Values estimated by a neural network for possibly hypothetical materials

According to an ML model of a learned potential, amorphous Sb55Ge27Ga18 has a specific mass of 5.43 g/cm3.